Machine-learning estimates, not calculations

[ML-r2SCAN+rVV10] hexagonal Ru(0001) on rhombohedral Bi3Se4(0001): work of separation = 2.35 J/m²